ML-r²SCAN+rVV10 gives Y2Se2O [Immm] an elastic constant (C13) of 37 GPa.

ML-r²SCAN+rVV10 gives BSeF [P21/m] an electron density of states mass of 1.11 m_e.

ML-r²SCAN+rVV10 predicts that Sr2CaNiBi [P3m1] has a magnetisation of 0.020 T.

ML-r²SCAN+rVV10 gives Tl4Te2S [Cmcm] an interband ε2 (5 eV) of 7.38.

ML-r²SCAN+rVV10 predicts that Al7InAg2Se4S7 [P3m1] has a distance to the next conduction band of 0.21 eV.

ML-r2SCAN gives Cd2IrCu3 [R-3m] a plasmonic quality −ε1/ε2 at 633 nm of 0.25.

ML-r2SCAN gives MnVMoIr2W4 [P4/mmm] a unscreened plasma energy of free electrons of 4.89 eV.

ML-r²SCAN+rVV10 predicts that CsAuSe [Cmcm] has a vibrational free energy (1000 K) of -598 meV/atom.

ML-r2SCAN predicts that Cr2W10N13 [P4/mbm] has an interband ε2 (0.75 eV) of 27.2.

ML-HSE06 gives CaLaMnSiO6 [P1] an electronic polarisability of 14.0 Å³ per formula unit.

ML-r2SCAN predicts that Pt12ZnGa3 [P4/mmm] has a resistivity times mean free path along worst axis of 12.5 ×10⁻¹⁶ Ω m².

ML-r²SCAN+rVV10 predicts that the (021) Zn4SnO5 surface [Pbca] has a tensile surface stress averaged over directions of -0.45 N/m.

ML-r²SCAN+rVV10 gives amorphous Sn47Ti24In18Si11 oxide (remark: a learned potential made the glass) a mean bond length of 2.021 Å.

ML-r2SCAN gives Ni3CuAl4 [Im-3m] an interband ε2 (2 eV) of 11.3.

ML-r2SCAN predicts that Ti2Ir2Au [P4/mbm] has a formation energy with spin-orbit coupling of -0.75 eV/atom.

ML-r2SCAN predicts that KRb2Bi9S12Br6 [P21] has an electron mass (along c) of 1.06 m_e.

ML-r²SCAN+rVV10 and r²SCAN predicts that Cu2MoSe4 [I-42m] has a largest longitudinal d of 1.7 pC/N.

ML-r2SCAN gives Ba2AlRhO5 [Cmc21] a Poisson ratio of 0.310.

ML-r²SCAN+rVV10 gives Ca3Zr2Se7 [P42/mnm] an elastic constant (C66) of 32.5 GPa.

ML-r²SCAN+rVV10 and r²SCAN predicts that Rb3Ag3P2 [R-3m] has a hole polaron mass of 1.57 m_e.

ML-r2SCAN gives Cs2ZnP2O7 [P42/mnm] (at 300 K) a median lifetime (heat carriers) of 8.1 ps.

ML-r²SCAN+U gives Rb2NpF8 [I4/mmm] a predicted least direct gap of 1.67 eV.

ML-r²SCAN shifted to the HSE06 gap gives GeRuSe2O10 [R3m] a refractive index at 589 nm (along c) of 2.04.

ML-HSE06, on the structure from r²SCAN, of the electrons alone, at long wavelengths gives KV3O7 [C2/m] a birefringence of 0.496.